Estimates for ideal, clean interfaces

According to ML-r2SCAN+rVV10, cubic NbN(100) grown on tetragonal TiAl3(001) has a work of separation W_sep of 2.33 J/m².
According to ML-r2SCAN+rVV10, hexagonal Li3As(10-11) grown on orthorhombic Zn2SnO4(100) [spinel (110)] has a work of separation W_sep of 2.04 J/m².
At the ML-r2SCAN+rVV10 level, orthorhombic Cu3Sn(001) grown on orthorhombic Cs2S(001) (remark: this method failed a lab check: work of separation) shows a work of separation W_sep of 0.69 J/m².
At the ML-r2SCAN+rVV10 level, rhombohedral PdCoO2(0001) grown on cubic YZn(111) shows a work of separation W_sep of 4.95 J/m².
At the ML-r2SCAN+rVV10 level, cubic MgAu(110) grown on cubic GaP(110) (remark: this method failed a lab check: work of separation) shows a work of separation W_sep of 1.18 J/m².
According to ML-r2SCAN+rVV10, trigonal PtSe2(0001) grown on cubic GdSb(100) has a work of separation W_sep of 1.18 J/m².
At the ML-r2SCAN+rVV10 level, Fm-3m HfN(100) on Pa-3 RuTe2(100) (remark: this method failed a lab check: work of separation) shows a work of separation W_sep of 1.89 J/m².
According to ML-r2SCAN+rVV10, hexagonal MoP(10-11) grown on tetragonal BaTiO3(110) (remark: this method failed a lab check: work of separation) has a work of separation W_sep of 1.62 J/m².
According to ML-r2SCAN+rVV10, orthorhombic BiInO3(010) grown on cubic MgAl2O4(110) has a work of separation W_sep of 2.31 J/m².
At the ML-r2SCAN+rVV10 level, fluorite-type ThO2(110) covered by Sr(001) (remark: this method failed a lab check: a work of adhesion's change between two substrates) shows a work of separation W_sep of 0.92 J/m².
According to ML-r2SCAN+rVV10, hexagonal ScTe(10-10) grown on monoclinic BiSe2(10-1) (remark: this method failed a lab check: work of separation) has a work of separation W_sep of 1.39 J/m².
At the ML-r2SCAN+rVV10 level, P-3m1 Mg3Sb2(10-11) on I4122 CdAs2(100) shows a work of separation W_sep of 0.91 J/m².
At the ML-r2SCAN+rVV10 level, tetragonal TiAl(001) grown on tetragonal Cu2CdGeSe4(001) (remark: this method failed a lab check: work of separation) shows a work of separation W_sep of 3.45 J/m².
According to ML-r2SCAN+rVV10, tetragonal Bi2O2Se(103) grown on tetragonal Ga2AsP(100) [zincblende (110)] has a work of separation W_sep of 0.76 J/m².
According to ML-r2SCAN+rVV10, cubic YPt2(110) grown on cubic Pt(110) has a work of separation W_sep of 4.61 J/m².
According to ML-r2SCAN+rVV10, hexagonal Lu(10-10) grown on tetragonal HfSiS(001) has a work of separation W_sep of 1.92 J/m².
At the ML-r2SCAN+rVV10 level, cubic Mo(110) grown on orthorhombic GeSe(100) (remark: this method failed a lab check: work of separation) shows a work of separation W_sep of 2.25 J/m².
At the ML-r2SCAN+rVV10 level, tetragonal BaO2(110) grown on cubic NaBr(100) shows a work of separation W_sep of 0.44 J/m².
According to ML-r2SCAN+rVV10, rutile-type IrO2(101) covered by Ca(111) (remark: this method has passed no lab check, and failed one on pairs that react) has a work of separation W_sep of 3.94 J/m².
At the ML-r2SCAN+rVV10 level, orthorhombic InOF(100) grown on cubic AlP(110) shows a work of separation W_sep of 1.87 J/m².
According to ML-r2SCAN+rVV10, TaN(10-10) [P-6m2] grown on cubic LaSb(100) has a work of separation W_sep of 1.22 J/m².
According to ML-r2SCAN+rVV10, cubic Nb3Sn(110) grown on monoclinic Hf2Te(001) has a work of separation W_sep of 2.5 J/m².
At the ML-r2SCAN+rVV10 level, cubic Nb3Pt(111) grown on cubic Ra(110) shows a work of separation W_sep of 1.7 J/m².
According to ML-r2SCAN+rVV10, cubic Cu3TaSe4(100) grown on cubic PbTiO3(100) has a work of separation W_sep of 0.94 J/m².
At the ML-r2SCAN+rVV10 level, rhombohedral Sb(0001) grown on cubic YbIn(110) shows a work of separation W_sep of 0.97 J/m².
At the ML-r2SCAN+rVV10 level, trigonal Sb2Te(0001) grown on hexagonal Li3P(10-10) (remark: this method failed a lab check: work of separation) shows a work of separation W_sep of 0.39 J/m².
At the ML-r2SCAN+rVV10 level, monoclinic ZrTe3(001) grown on cubic V3Sb(110) shows a work of separation W_sep of 2.95 J/m².
According to ML-r2SCAN+rVV10, tetragonal TaMoN(001) grown on hexagonal NbN(10-12) has a work of separation W_sep of 2.86 J/m².
At the ML-r2SCAN+rVV10 level, tetragonal Pt2Si(112) grown on hexagonal Ta2AlC(0001) shows a work of separation W_sep of 4.72 J/m².
At the ML-r2SCAN+rVV10 level, FeSi-type RhSi(110) covered by Ti(0001) (remark: this method has passed no lab check, and failed one on pairs that react) shows a work of separation W_sep of 4.28 J/m².
At the ML-r2SCAN+rVV10 level, P4/nmm ZrSiS(001) on Fddd BaAu2P4(001) (remark: this method failed a lab check: work of separation) shows a work of separation W_sep of 0.46 J/m².
At the ML-r2SCAN+rVV10 level, Im-3m Nb(100) on Pa-3 PdSb2(100) shows a work of separation W_sep of 2.92 J/m².